Estimates from a network trained on simulations for materials that may not exist (not first-principles results).

compound & space group & system & theory & remark & result \\
\hline
amorphous 92.3Al$_{2}$O$_{3}$-7.7TiO$_{2}$ (mol%) & - & - & ML-r²SCAN & a learned potential made the glass & total dielectric constant (electronic + ionic) 9.0 \\
monoclinic C$_{14}$H$_{15}$NOS & C2/m, monoclinic & - & ML-r²SCAN & - & isotopically pure average lattice thermal conductivity at room temperature (r2SCAN, BTE) 1.47 W/(m·K) \\
amorphous Nb97Ti3 oxide & - & - & ML-r2SCAN with HSE06's shift & a learned potential made the glass; this method failed a lab check & predicted Tauc bandgap E$_{g}$ 4.12 eV \\
Ag2MgSiSe2S2 & C2 & S vacancy & ML-r2SCAN with HSE06 band edges & further charges may be stable & (−/0) thermodynamic transition level above the valence band edge 1.91 eV \\